{"compound": "silver niobium oxide", "space_group": "R3c", "system": "temperature: 300 K", "method": "ML-r2SCAN", "phonon frequency below which 90% of the heat is carried [cm-1]": 367}
{"compound": "ZnFe6GeP3O17", "space_group": "P4122", "system": "at 300 K", "method": "ML-r2SCAN+U", "phonon frequency below which 90% of the heat is carried [cm-1]": 146}
{"compound": "CsScMoSeO8", "space_group": "P-4m2", "system": "temperature: 300 K", "method": "ML-r2SCAN", "phonon frequency below which 90% of the heat is carried [cm-1]": 385}
{"compound": "Mg2AlCdGa2AgSe8", "space_group": "R3", "system": "temperature: 300 K", "method": "ML-r2SCAN+rVV10", "phonon frequency below which 90% of the heat is carried [cm-1]": 72.3}
{"compound": "BaSn4O8", "space_group": "C2/m", "system": "temperature: 300 K", "method": "ML-r2SCAN+U", "phonon frequency below which 90% of the heat is carried [cm-1]": 236}
{"compound": "Na3AlMo2O6(AsO4)2", "space_group": "P-1", "system": "temperature: 300 K", "method": "ML-r2SCAN", "phonon frequency below which 90% of the heat is carried [cm-1]": 368}
{"compound": "Er2Si2O7", "space_group": "P21/c", "system": "at 300 K", "method": "ML-r2SCAN", "phonon frequency below which 90% of the heat is carried [cm-1]": 162}
{"compound": "GaInSeS2", "space_group": "P21/m", "system": "temperature: 300 K", "method": "ML-r2SCAN+rVV10", "phonon frequency below which 90% of the heat is carried [cm-1]": 94}
{"compound": "MgMn4Nb6Fe3O26", "space_group": "P21", "system": "temperature: 300 K", "method": "ML-r2SCAN+U", "phonon frequency below which 90% of the heat is carried [cm-1]": 177}
{"compound": "Nd3Si3Ag3GeS13", "space_group": "Cmcm", "system": "temperature: 300 K", "method": "ML-r2SCAN+rVV10", "phonon frequency below which 90% of the heat is carried [cm-1]": 101}
{"compound": "Cs3Th2GaBr9Cl3", "space_group": "P21/m", "system": "temperature: 300 K", "method": "ML-r2SCAN+rVV10", "phonon frequency below which 90% of the heat is carried [cm-1]": 111}
{"compound": "Sr2SiO2Se2", "space_group": "P21/m", "system": "at 300 K", "method": "ML-r2SCAN+rVV10", "phonon frequency below which 90% of the heat is carried [cm-1]": 155}
{"compound": "ordered BaI1.5Cl0.5", "space_group": "C2/m", "system": "temperature: 300 K", "method": "ML-r2SCAN+rVV10", "phonon frequency below which 90% of the heat is carried [cm-1]": 60.1}
{"compound": "Sr6GaFe(EuO3)6", "space_group": "R-3", "system": "temperature: 300 K", "method": "ML-r2SCAN", "phonon frequency below which 90% of the heat is carried [cm-1]": 141}
{"compound": "Al2In6Se7S5", "space_group": "Pm", "system": "at 300 K", "method": "ML-r2SCAN+rVV10", "phonon frequency below which 90% of the heat is carried [cm-1]": 71.4}
{"compound": "Ba3HfP2O9", "space_group": "C2", "system": "at 300 K", "method": "ML-r2SCAN+U", "phonon frequency below which 90% of the heat is carried [cm-1]": 151}
{"compound": "FrPrP4O12", "space_group": "C2/c", "system": "at 300 K", "method": "ML-r2SCAN", "phonon frequency below which 90% of the heat is carried [cm-1]": 302}
{"compound": "Cu2Al6O5(BO3)4", "space_group": "Fmm2", "system": "temperature: 300 K", "method": "ML-r2SCAN+U", "phonon frequency below which 90% of the heat is carried [cm-1]": 359}
{"compound": "RuGeO3", "space_group": "C2/c", "system": "temperature: 300 K", "method": "ML-r2SCAN+U", "phonon frequency below which 90% of the heat is carried [cm-1]": 175}
{"compound": "HgMnF6", "space_group": "R-3", "system": "temperature: 300 K", "method": "ML-r2SCAN+U", "phonon frequency below which 90% of the heat is carried [cm-1]": 159}
{"compound": "KNaGeO3", "space_group": "Pna21", "system": "at 300 K", "method": "ML-r2SCAN", "phonon frequency below which 90% of the heat is carried [cm-1]": 284}
{"compound": "Ca2Ag2SbP", "space_group": "P63/mmc", "system": "temperature: 300 K", "method": "ML-r2SCAN+rVV10", "phonon frequency below which 90% of the heat is carried [cm-1]": 142}
{"compound": "Sr3Te2O9", "space_group": "I-4", "system": "at 300 K", "method": "ML-r2SCAN", "phonon frequency below which 90% of the heat is carried [cm-1]": 299}
{"compound": "NaBaP3O9", "space_group": "P-1", "system": "temperature: 300 K", "method": "ML-r2SCAN", "phonon frequency below which 90% of the heat is carried [cm-1]": 350}